# Estimates from a network trained on simulations for known or invented materials

Calculations on a PtSn/ZnO(10$\bar{1}$0) Schottky contact with ML-r²SCAN yield an interface energy per unit area of 1.25 J m-2.

With ML-r²SCAN, we obtain for a NbGe$_{2}$/β-Ga$_{2}$O$_{3}$(001) Schottky contact an interface energy per unit area of 1.46 J m-2.

Calculations on an ErAu/Si(111) Schottky contact with ML-r²SCAN yield an interface energy per unit area of 0.35 J m-2.

Calculations on a TiB/AlN(10$\bar{1}$0) Schottky contact with ML-r²SCAN yield an interface energy per unit area of 2.47 J m-2.

With ML-r²SCAN, we obtain for a HfRh$_{3}$/6H-SiC(000$\bar{1}$) Schottky contact an interface energy per unit area of 0.90 J m-2.

With ML-r²SCAN, we obtain for a ScCu$_{2}$Ga/AlGaAs$_{2}$(001) Schottky contact an interface energy per unit area of 0.11 J m-2.

Calculations on a Cd/Cd$_{2}$SeTe(001) Schottky contact with ML-r²SCAN yield an interface energy per unit area of 0.37 J m-2.

With ML-r²SCAN, we obtain for α-FeSi2 on 3C-SiC(110) an interface energy per unit area of 2.38 J m-2.

Calculations on NiSi on GaN(0001) with ML-r²SCAN yield an interface energy per unit area of 1.32 J m-2.

Calculations on a Ta/AlSb(001) Schottky contact with ML-r²SCAN yield an interface energy per unit area of 0.88 J m-2.

Calculations on ScSi on CdS(10-10) with ML-r²SCAN yield an interface energy per unit area of -1.16 J m-2.

Calculations on Hf2Au on β-Ga2O3(100) with ML-r²SCAN yield an interface energy per unit area of -3.73 J m-2.